Estimated by a model fitted to DFT

## periclase (MgO), 1NN complex of interstitial Mn with the Na_Mg substitutional defect
ML-HSE06 results
remark: shallow levels aren't counted
ε(0/-1) above the valence band maximum: 5.05 eV